formula	symmetry	method	result
triclinic Ge1 Mn1 S5 Sb3	P1	ML-DFT-r2SCAN	electronic contribution to the dielectric constant from r2SCAN 12.1
orthorhombic Ge1 O3 Tm1	Pnma	ML-r²SCAN+U and HSE06	high-frequency dielectric constant 4.21
monoclinic Fe4 O13 Pb2 Sn1 W1	Pc	ML-DFT-r2SCAN	high-frequency dielectric constant 6.18
Ca2Zr3PbO9	Cmc21	ML-DFT-r2SCAN	high-frequency dielectric constant 4.61
orthorhombic Gd1 Hf1 O6 Ta1	P212121	ML-DFT-HSE06	high-frequency dielectric constant 4.20
tetragonal Au4 Ca3 O12 S1	I41/a	ML-DFT-HSE06	high-frequency dielectric constant 4.62
tetragonal Be1 Rb2 S4 Sn1	I-42m	ML-DFT-r2SCAN	electronic contribution to the dielectric constant from r2SCAN 4.18
Cs2Rh2NpS6	Pbam	ML-DFT-r2SCAN	electronic contribution to the dielectric constant from r2SCAN 7.60
monoclinic K4P2O6·4H2O	Cc	ML-DFT-r2SCAN	electronic contribution to the dielectric constant from r2SCAN 2.29
orthorhombic Co1 F8 Ga1 Li2	Cmmm	ML-DFT-HSE06	high-frequency dielectric constant 2.34
orthorhombic Ga6 O14 Ra5	Cmc21	ML-DFT-r2SCAN	electronic contribution to the dielectric constant from r2SCAN 3.47
tetragonal O8 Sr2 V3	P4bm	ML-DFT-HSE06	high-frequency dielectric constant 3.69
rhombohedral Er1 La1 O4 Pb1	R-3m	ML-DFT-r2SCAN	high-frequency dielectric constant 4.95
tetragonal Cd1 Ce1 O8 V2	I-4m2	ML-DFT-HSE06	high-frequency dielectric constant 4.67
trigonal Cu2 S3 Si1	P31	ML-r²SCAN and r²SCAN+rVV10	high-frequency dielectric constant 7.92
orthorhombic Bi1 Mg1 Sb1 Sr2	Cmc21	ML-DFT-r2SCAN	high-frequency dielectric constant 9.1
orthorhombic N2 O3 Ti3	Cmc21	ML-DFT-r2SCAN	electronic contribution to the dielectric constant from r2SCAN 7.54
monoclinic O4 Pt1 Rb4	C2/m	ML-DFT-HSE06	high-frequency dielectric constant 3.42
triclinic Ca3 La1 O8	P-1	ML-DFT-HSE06	high-frequency dielectric constant 3.24
LaTiO3Br	C2/m	ML-DFT-HSE06	high-frequency dielectric constant 4.18
trigonal dysprosium oxysulfide	P-3m1	ML-DFT-r2SCAN	high-frequency dielectric constant 4.74
rhombohedral Lu4 O9 Sr3	R32	ML-DFT-r2SCAN	high-frequency dielectric constant 3.76
CdInMoO4	Imma	ML-r²SCAN+U and HSE06	high-frequency dielectric constant 4.47
tetragonal Hg1 Mg14 O16 Zn1	P4/mmm	ML-r²SCANh	high-frequency dielectric constant 3.31
monoclinic chromic anhydride	P21/c	ML-DFT-HSE06	high-frequency dielectric constant 3.61
rhombohedral ordered Cd0.2Zn0.8Se	R3m	ML-r²SCAN and r²SCAN+rVV10	high-frequency dielectric constant 6.44
tetragonal Ba1 K2 O7 Sb2	I4/mmm	ML-DFT-r2SCAN	high-frequency dielectric constant 3.61
orthorhombic Ba1 Cl4 Pd1	Pbcn	ML-r²SCAN and r²SCAN+rVV10	high-frequency dielectric constant 3.61
monoclinic Cl1 H1 Hf1 O1	C2/m	ML-DFT-r2SCAN	electronic contribution to the dielectric constant from r2SCAN 4.16
orthorhombic Cd1 Ga1 S1 Sb1	Pca21	ML-DFT-r2SCAN	electronic contribution to the dielectric constant from r2SCAN 9.1
Y5O6N	C2/m	ML-DFT-r2SCAN	electronic contribution to the dielectric constant from r2SCAN 4.42
Ag6Si2O7	C2/m	ML-DFT-r2SCAN	high-frequency dielectric constant 4.89